Properties predicted by machine learning for materials that may not exist (not simulated directly)

Calculations on Mg2TaVO6 in R3 with ML-r2SCAN+U and HSE06 yield a largest longitudinal e of 0.73 C/m².
With ML-DFT (r2SCAN), we obtain for Sm2Be2GeO7 in P-421m a largest longitudinal e of 0.22 C/m².
With ML-DFT (r2SCAN), we obtain for orthorhombic Bi₂Nb₂O₉Zn in Cmc2₁ a largest longitudinal e of 5.32 C/m².
With ML-r2SCAN+rVV10 and r2SCAN, we obtain for trigonal GeOSi₃ in P3 a largest longitudinal e of 0.38 C/m².
With ML-r2SCAN and HSE06, we obtain for trigonal IrO₆RuSr in P312 a largest longitudinal e of 0.19 C/m².
With ML-DFT (r2SCAN), we obtain for monoclinic CsLiO₄Te in Cc a largest longitudinal e of 0.30 C/m².
With ML-r2SCAN+U and HSE06, we obtain for monoclinic As₂NbO₇ in P2₁ a largest longitudinal e of 0.45 C/m².
With ML-r2SCAN+U and HSE06, we obtain for rhombohedral CoHfLaO₉Si₂ in R3 a largest longitudinal e of 0.92 C/m².
With ML-r2SCAN+U and HSE06, we obtain for Lu4VO12 in P1 a largest longitudinal e of 1.02 C/m².
Calculations on rhombohedral O₂₄P₆ScTa₃ in R3 with ML-DFT (r2SCAN) yield a largest longitudinal e of 0.11 C/m².
With ML-r2SCAN+U and HSE06, we obtain for triclinic Ni₄O₁₂V in P1 a largest longitudinal e of 0.76 C/m².
Calculations on rhombohedral H₄MnNP₃S₆ in R3 with ML-r2SCAN and PBEsol+U yield a largest longitudinal e of 0.24 C/m².
With ML-DFT (r2SCAN), we obtain for tetragonal Al₉B₁₂La₃O₃₈Zr in P4mm a largest longitudinal e of 0.70 C/m².
With ML-DFT (r2SCAN), we obtain for orthorhombic As₃Ga₅O₃ in Pmc2₁ a largest longitudinal e of 0.47 C/m².
With ML-r2SCAN+rVV10 and r2SCAN, we obtain for monoclinic C₁₀H₂₄BGa₂NaO₅ in C2 a largest longitudinal e of 0.12 C/m².
With ML-DFT (r2SCAN), we obtain for orthorhombic DyRbSe₂ in P2₁2₁2₁ a largest longitudinal e of 0.03 C/m².
With ML-DFT (r2SCAN), we obtain for orthorhombic BBa₃NO₇ in P2₁2₁2₁ a largest longitudinal e of 0.10 C/m².
With ML-r2SCAN+rVV10 and r2SCAN, we obtain for orthorhombic CdK₂Sb₂Sr in Pmc2₁ a largest longitudinal e of 0.48 C/m².
With ML-DFT (r2SCAN), we obtain for InV3O9 in Cc a largest longitudinal e of 0.29 C/m².
Calculations on BaAl2O4 in P63 with ML-DFT (r2SCAN) yield a largest longitudinal e of 0.24 C/m².
Calculations on CeZr3O8 in P1 with ML-DFT (r2SCAN) yield a largest longitudinal e of 1.99 C/m².
Calculations on Al5As3Se3 in Pmm2 with ML-DFT (r2SCAN) yield a largest longitudinal e of 0.17 C/m².
With ML-r2SCAN and HSE06, we obtain for orthorhombic LiO₃ in Imm2 a largest longitudinal e of 0.30 C/m².
With ML-DFT (r2SCAN), we obtain for orthorhombic Ba₂Nb₂O₉Pb in Cmc2₁ a largest longitudinal e of 3.89 C/m².
Calculations on monoclinic BFKNbO₄ in Cc with ML-DFT (r2SCAN) yield a largest longitudinal e of 2.23 C/m².
With ML-DFT (r2SCAN), we obtain for monoclinic Ca₂F₆OTi in Cc a largest longitudinal e of 0.76 C/m².
Calculations on monoclinic Mo₂O₉Sr₃Ti in C2 with ML-r2SCAN+U and PBEsol+U yield a largest longitudinal e of 0.86 C/m².
With ML-DFT (r2SCAN), we obtain for tetragonal AlCu₂InSe₄ in I-42m a largest longitudinal e of 0.10 C/m².
With ML-DFT (r2SCAN), we obtain for MgTi3Cd2N6 in I-42d a largest longitudinal e of 0.41 C/m².
With ML-r2SCAN+rVV10 and r2SCAN, we obtain for orthorhombic AsBaCaSbSr in Cmc2₁ a largest longitudinal e of 0.26 C/m².
Calculations on FrGeCl3 in Pna21 with ML-r2SCAN+rVV10 and r2SCAN yield a largest longitudinal e of 0.22 C/m².
Calculations on tetragonal Be₂HgMg₂Te₅ in I-4m2 with ML-r2SCAN+rVV10 and r2SCAN yield a largest longitudinal e of 0.12 C/m².